Surrogate-model predictions

{"formula": "cubic LaCd(111)/hexagonal Zn(0001) interface", "xc": "estimated r2SCAN+rVV10", "interfacial work of separation [J/m2]": 1.9}